Output of a DFT surrogate for known or invented materials (not simulated directly):

Within ML-r2SCAN+rVV10 with HSE06 band edges, a monoclinic ScNbO4(110)/perovskite SrBiO3(10-1) heterostructure, fit 2 is found to have a valence band offset of the film with respect to the substrate of -2.07 eV.
Sr2CaNbO6 in P21/c was studied in ML-r2SCAN, from the Fermi surface, where its direction-averaged plasma frequency equals 0.72 eV.
Within ML-r2SCAN, amorphous Ta51Si36Pb13 oxide (remark: a learned potential made the glass) is found to have a dielectric constant κ (static) of 11.8.
Within ML-r2SCAN+rVV10 with HSE06 band edges, a rhombohedral KPrTe2(10-14)/trigonal BaMg2Sb2(10-11) heterostructure (remark: 4f levels left out) is found to have a valence band offset of the film with respect to the substrate of -0.75 eV.
Within ML-r2SCAN+rVV10, amorphous 46.8La2O3·33.3Nb2O5·19.8WO3 (remark: a learned potential made the glass) is found to have a Young's modulus of 70 GPa.
Within an ML model of a dielectric-dependent hybrid + SOC, the interface of β-Al1.5In0.25Ga0.25O3 with β-InGaO3, pseudomorphic on β-Ga2O3(−201) (remark: this method failed a lab check) is found to have a valence band offset of the first layer with respect to the second layer of -0.73 eV.
Within ML-r2SCAN+rVV10, C8H10FN3O5 in P21 is found to have a formation enthalpy of -0.49 eV atom⁻¹.
Within ML-r2SCAN+rVV10 with HSE06 band edges, monolayer WS2 on Mo(100) (remark: this method failed a lab check) is found to have a Schottky barrier to the conduction band of 0.70 eV.
A vanadium dopant on a boron site in Cu2InBS4 in I-42m was studied in ML-r2SCAN+rVV10 with HSE06 band edges (remark: further charges may be stable), where its transition level ε(0/-1) measured from the VBM equals 1.69 eV.
Within ML-r2SCAN+rVV10, Ga3AsSe3 in R3m (temperature: 300) is found to have a κ_L (avg., isotopically pure, 300 K, r2SCAN-BTE) of 10.1 W/(m·K).
Within ML-HSE06, Pb2ThHfO6 in Pmma is found to have a predicted energy band gap of 3.21 eV.
a-SiO2/a-HfO2 (oxide layer: 75% Th + 25% Mo) was studied in ML-r2SCAN (remark: a learned potential made the glass; this method failed a lab check; the HfO2 is largely crystalline), where its gate threshold voltage shift equals -0.314 V.